A fitted model's guesses for materials that may not exist

compound & theory & remark & E$_{c}$ − E$_{F}$ at the interface [eV] \\
\hline
Pd3P on AlGaN2(0001) & ML-r²SCAN with HSE06 band edges & this method failed a lab check & 1.92 \\
OsO$_{2}$/β-Ga$_{2}$O$_{3}$(010) stack & ML-r²SCAN with HSE06 band edges & this method failed a lab check & 1.20 \\
YB$_{2}$/GaSb(100) stack & ML-r²SCAN with HSE06 band edges & this method failed a lab check & 0.28 \\
ScSn$_{2}$/3C-SiC(100) stack & ML-r²SCAN with HSE06 band edges & this method failed a lab check & 0.24 \\
TaPd3 on GaSb(001) & ML-r²SCAN with HSE06 band edges & this method failed a lab check & 0.41 \\
V$_{3}$Ir/ZnTe(110) stack & ML-r²SCAN with HSE06 band edges & this method failed a lab check & 1.01 \\
Nb$_{3}$Ga$_{2}$/6H-SiC(000$\bar{1}$) stack & ML-r²SCAN with HSE06 band edges & this method failed a lab check & 1.44 \\
ScGa2 on ZnO(000-1) & ML-r²SCAN with HSE06 band edges & this method failed a lab check & 0.00 \\
Nb$_{2}$AlC/GaN(0001) stack & ML-r²SCAN with HSE06 band edges & this method failed a lab check & 0.78 \\
PtSn/InAs(100) stack & ML-r²SCAN with HSE06 band edges & this method failed a lab check & -0.33 \\
Ti$_{3}$AlC$_{2}$/Si(111) stack, with Bi segregation & ML-r²SCAN with HSE06 band edges & this method failed a lab check & 0.27 \\
Ni$_{3}$Si/BeTe(001) stack & ML-r²SCAN with HSE06 band edges & this method failed a lab check & 1.98 \\
NbO/GaSb(100) stack & ML-r²SCAN with HSE06 band edges & this method failed a lab check & 0.53 \\
HfW2 on N-terminated diamond(001) & ML-r²SCAN with HSE06 band edges & this method failed a lab check & 3.47 \\
ScCu$_{2}$Ga/SiGe(110) stack & ML-r²SCAN with HSE06 band edges & this method failed a lab check & 0.50 \\
PtBi$_{2}$/Ga$_{2}$AsP(001) stack & ML-r²SCAN with HSE06 band edges & this method failed a lab check & 1.24 \\